Estimated by a model fitted to DFT

hexagonal Hf(0001)/InSe(0001) (P6_3/mmc) interface; estimated r2SCAN+rVV10 (remark: this method failed a lab check: work of separation); work of separation: 1.84 J m-2
Zn(0001)/HfSi(210) (FeB structure); estimated r2SCAN+rVV10 (remark: this method has passed no lab check, and failed one on pairs that react); work of separation: 1.88 J m-2
P63/mmc Zr(10-11) on P42/mnm SnO2(101); estimated r2SCAN+rVV10 (remark: this method failed a lab check: work of separation); work of separation: 6.61 J m-2
cubic ZnS(111)B/cubic AlP(111)A interface; estimated r2SCAN+rVV10; work of separation: 2.34 J m-2